compound & symmetry & case & method & remark & result \\
\hline
CaMgAl4C4 & P2/m & (001) surface, from the bulk band edges & ML-HSE & - & ionisation energy 2.37 eV \\
La₂HgGe₃ (lanthanum mercury germanide) & #62 & - & ML-r²SCAN & - & G 38.1 GPa \\
Ba₁₀HfMgFe₄Pd₄ & #216 & - & ML-r²SCAN & - & estimated energy band gap 0.00 eV \\
GaP with an a-NbO₁.₅₂N₀.₆₅ overlayer & - & - & ML-r2SCAN with hybrid band edges & a learned potential made the glass; this method failed a lab check & electron barrier height -0.26 eV \\
Tl(0001) on SrF2(111) (fluorite structure) & - & - & ML-r2SCAN+rVV10 with HSE06 band edges & - & Schottky barrier to the conduction band 3.02 eV \\
amorphous Al₀.₆Ti₀.₁₇La₀.₁₇Si₀.₀₆O₁.₆₁₅ & - & - & ML-r²SCAN & a learned potential made the glass & formation energy E_f -3.25 eV per atom \\
K2ThMgU3O13 & P-1 & - & ML-HSE & - & estimated energy band gap 3.75 eV \\
Li₂MgGe₄S₁₀ & #216 & - & ML-r2SCAN+rVV10 & - & effective mass of electrons 0.46 m₀ \\
YBiS3O12 & C2/c & Zr on Y's site, in the growth that favours it most & ML-r2SCAN with HSE06 band edges & further charges may be stable & defect formation energy at mid-gap 0.92 eV \\
TiCu₇SbO₁₂ & #160 & - & ML-HSE & - & εs 13.1 \\
Ga2Ag21S7O31 & Pbca & - & ML-r²SCAN & - & E_f -0.85 eV per atom \\
WSiO5 & I4/m & W migration by the vacancy mechanism, charge: 3, path: the easiest & ML-HSE06 on a learned potential's paths & - & E_mig 2.74 eV \\
InAsP (50% P)–GaAsSb (18.75% Sb) heterointerface, pseudomorphic on InP(001) & - & - & ML-HSE06 with spin–orbit coupling & this method failed a lab check & barrier height for electrons going from the first layer to the second layer 0.14 eV \\
CuBTeS & #146 & carriers: holes & ML-HSE06 with spin-orbit coupling where it matters, averaged at 300 K, over all directions & - & HSE06 mean hole effective mass mh* 0.51 m₀ \\
Pb₃Dy₁₄O₂₄ (lead dysprosium oxide) & #5 & - & ML-r²SCAN & - & high-frequency dielectric constant 4.34 \\
Fe₂Nb₃O₈ (iron niobium oxide) & #29 & neutral missing oxygen atom, O-rich & ML-r2SCAN+U & - & formation energy 5.18 eV \\